Surrogate-model predictions

When the Se_As substitutional defect directly beside substitutional Al on the In site in In0.5Ga0.5As, with In and Ga in alternate (001) planes (the real alloy is mostly random) is calculated with ML-estimated HSE06, the binding energy (positive if they attract) (between neutral defects) is -0.1 eV. When a nearest-neighbor pair of interstitial Ni and interstitial Fe in monoclinic HfO2 (space group P21/c) is calculated with estimated HSE06, the charge-conserving binding energy for Fe_i(+2) + Ni_i(+1) → Fe_i–Ni_i(+3) is -0.19 eV. When a single Re atom replacing Ga in the first coordination shell of an interstitial Ni atom in wurtzite GaN (space group P63mc) is calculated with estimated HSE06, the complex binding energy, Re_Ga(+1) + Ni_i(+1) → Re_Ga–Ni_i(+2) is 0.19 eV. When the nearest-neighbour configuration of Cd substituting for In and Ti substituting for In in InGaZnO4 (space group P2/m) (an ordered alloy) is calculated with surrogate HSE06, the neutral-state association energy is 2.87 eV. When Na_i(+1) in ZrO2 (space group P21/c) (monoclinic) is calculated with ML-HSE06, the energy barrier for diffusion (excluding formation) is 2.3 eV. When a Re atom occupying an Al site paired with interstitial K in α-Al2O3 is calculated with ML-estimated HSE06 (remark: shallow levels aren't counted), the 0/-1 charge-state transition energy above the VBM is 6.68 eV. We ran estimated r2SCAN on Cd_Sn bound to a nearest-neighbour Sn vacancy in charge state -6 in SnO2 (space group P42/mnm) (rutile) and found that its energy barrier for diffusion (excluding formation) is 2.1 eV. We ran ML-estimated HSE06 on a Sc_Ce substitution paired with an extra, interstitial nickel atom in fluorite CeO2 and found that its binding energy associated with Sc_Ce(-1) + Ni_i(+2) → Sc_Ce–Ni_i(+1) is 1.08 eV. We ran ML-HSE06 on the La_Al-Li_Al complex in wurtzite AlN (remark: shallow levels aren't counted) and found that its transition level above valence band (-1/-2) is 2.09 eV. When the +2 state of Pd(i) in β-Ga2O3 is calculated with ML-estimated r2SCAN, the migration barrier is 0.78 eV. We ran ML-predicted HSE06 on Nb on B's site next to a vacancy of B in bulk hexagonal BN (remark: shallow levels aren't counted) and found that its transition level above valence band (0/-1) is 2.83 eV. We ran ML-estimated r2SCAN on W(i) with charge +4 in rhombohedral LaAlO3 and found that its migration barrier is 3.22 eV. When diffusing Se interstitials in the 0 charge state in GeO2 (α-quartz) is calculated with surrogate r2SCAN, the migration barrier is 1.02 eV. When sulfur in place of one oxygen atom next to a Si_In substitution in bixbyite In2O3 (space group Ia-3) is calculated with estimated HSE06, the binding energy (positive if they attract) (S_O(+4) + Si_In(+1) → S_O–Si_In(+5)) is 0.49 eV. We ran surrogate HSE06 on a nearest-neighbor pair of Co in place of one Si atom and C in place of one Si atom in 4H-SiC and found that its complex binding energy for total charge -2 is 0.15 eV. We ran estimated HSE06 on the Cl_i defect in the first coordination shell of an extra Cu atom between lattice sites in diamond cubic Si (space group Fd-3m) and found that its charge-neutral pair binding energy is 0.88 eV. When Sn on Ge's site next to interstitial N in Ge-I is calculated with ML-predicted HSE06 (remark: shallow levels aren't counted), the ε(0/-1) above the valence band maximum is 0.67 eV. When F on P's site next to Zn on Ga's site in zinc-blende GaP is calculated with ML-predicted HSE06, the binding energy of the complex formed via F_P(+1) + Zn_Ga(-1) → F_P–Zn_Ga(0) is 0.84 eV. When S substituting for O directly beside W substituting for Hf in Hf0.5Zr0.5O2 in hafnia's polar orthorhombic form, with Hf and Zr in alternate (001) planes is calculated with estimated HSE06, the binding energy (positive if they attract) (S_O(0) + W_Hf(+2) → S_O–W_Hf(+2)) is 0.8 eV. We ran ML-estimated HSE06 on tantalum in place of one boron atom next to interstitial oxygen in zinc-blende BAs and found that its complex binding energy with E_F at the valence band's top is 0.47 eV. We ran ML-estimated r2SCAN on Hf(i)(+4) in Y2O3 (bixbyite) and found that its hopping barrier for long-range diffusion is 2.07 eV. We ran ML-HSE06 on Ga on the Sb sublattice next to interstitial Cu in zinc-blende GaSb and found that its association energy for Ga_Sb(-1) + Cu_i(+1) → Ga_Sb–Cu_i(0) is 0.61 eV. When the Zn_Ca substitutional defect immediately neighbouring the Ag_Ca substitutional defect in fluorite CaF2 is calculated with ML-predicted HSE06 (remark: shallow levels aren't counted), the thermodynamic +2/+1 level above the valence band is 0.8 eV. We ran ML-estimated HSE06 on the nearest-neighbour pair of Br substituting for As and interstitial Li in zinc-blende GaAs (space group F-43m) (remark: shallow levels aren't counted) and found that its (+1/-1) level measured from the valence band maximum is 1.34 eV. When the 0 state of Ag in interstitial configuration in hexagonal La2O3 is calculated with estimated r2SCAN, the migration barrier is 0.76 eV. When the Au_C-N_C pair in cubic diamond (C) is calculated with ML-HSE06 (remark: shallow levels aren't counted), the transition level above valence band (+1/0) is 0.88 eV. When the first-neighbour pair formed by the B-on-Si substitution and Pd on the Ge sublattice in zinc-blende SiGe (an ordered alloy) is calculated with surrogate HSE06, the charge-neutral pair binding energy is 0.6 eV. We ran estimated HSE06 on substitutional aluminum on the silicon sublattice paired with a N_i interstitial in alpha-quartz SiO2 and found that its pair binding energy (Al_Si(-1) + N_i(+1) → Al_Si–N_i(0)) is 1.78 eV. We ran ML-estimated r2SCAN on Te hopping via vacancies in MgO (space group Fm-3m) (rock-salt, on O's site, paired with a vacancy of O, charge +1) and found that its hopping barrier for long-range diffusion is 4.23 eV. When the first-neighbour pair formed by Ti substituting for Sn and one F atom in an interstitial position in α-SnO (space group P4/nmm) is calculated with ML-estimated HSE06 (remark: shallow levels aren't counted), the +1/0 thermodynamic level (from VBM) is 0.14 eV. When Y on the Zn sublattice directly beside substitutional Y on the Zn site in wurtzite ZnO (space group P63mc) is calculated with surrogate HSE06, the charge-neutral pair binding energy is -0.44 eV. We ran estimated r2SCAN on interstitial Ge diffusion in BeO (space group P63mc) (wurtzite, charge +2) and found that its energy barrier for diffusion (excluding formation) is 1.52 eV.